{"compound": "SrNiMnO₃", "space_group": "Imm2, #44", "method": "ML-r2SCAN+U", "predicted bandgap [eV]": 1.3}
{"compound": "Ca₅La₃Lu₂In₁₀Pd₂₀", "space_group": "P4/mmm, #123", "method": "ML-r2SCAN", "predicted bandgap [eV]": 0.0}
{"compound": "CuGe₂Se₄", "space_group": "P-42m, #111", "method": "ML-r2SCAN+rVV10", "predicted bandgap [eV]": 0.0}
{"compound": "NiI3", "space_group": "R-3", "method": "ML-r2SCAN+U+rVV10", "predicted bandgap [eV]": 0.0}